Estimates, from a fitted model

# ML-estimated Debye temperature Θ_D [kelvins]; ML-estimated bulk modulus K [GPa]; ML-estimated melting temperature T_m [K]; ML-estimated formation enthalpy [eV/atom]
strontium silver tin selenide (SrAg2SnSe4) (Ama2), 165, 36.2, 1102, -0.77
Ho2CoPRu4, 290, 179, 1751, -0.55
vanadium iron boride (V7Fe3B8) (P6/mmm), 834, 258, 2391, -0.69
Mn2Bi, 172, 44.9, 1086, 0.03
TiMnNi2P2, 475, 167, 1492, -0.86
Co(ScF4)2, 458, 75, 1343, -3.66
CaB3Pd2, 431, 151, 1715, -0.46
Li4TiSb2, 284, 38.5, 1190, -0.64
strontium cobalt iridium arsenide (Sr0.85Co0.08Ir3.92As12), 309, 139, 1586, -0.51
SeFO, 218, 21.3, 469, -1.16
lithium chromium selenide (LiCrSe2), 286, 52, 1345, -1.02
Sb9Ir2, 251, 95, 1191, -0.28
NaPd2Si, 256, 102, 1228, -0.54
BrO, 139, 8.9, 270, -0.07
Sr2Cr3(PO)2, 370, 85, 1791, -1.61
Sr2FeCo2As2O2, 282, 76, 1555, -1.37
IEu3O4, 279, 90, 2002, -3.14
LuPd2B2As, 286, 161, 1642, -0.64
manganese nickel oxide (MnNiO), 406, 141, 1574, -1.24
Pd8Cu5 intermetallic, 295, 173, 1443, -0.10
strontium iron rhenium oxide (Sr2FeReO6), 404, 174, 1838, -2.42
tin gold bromide (Sn2AuBr), 143, 44.3, 598, -0.33
AlLaPt4 intermetallic, 274, 174, 1979, -0.98
YCu2Bi2S2O4 (I4/mmm), 258, 67, 1285, -1.53
Cr3Fe intermetallic, 557, 207, 1729, 0.07
BaZr(GeS3)3, 256, 34.6, 1284, -1.05
Mg3Sb0.8955Sc0.0995Bi0.995Te0.01, 198, 44.0, 1161, -0.44
NdCu3Fe2.4Mn1.6O12, 525, 197, 1500, -1.74
Cd2Pb (Fm-3m), 124, 41.2, 472, 0.04
Sr2Mn2CuP2O2, 314, 75, 1578, -1.62
Os2Bi, 225, 192, 1738, 0.38
Au0.13Pd0.87Te2, 207, 62, 988, -0.28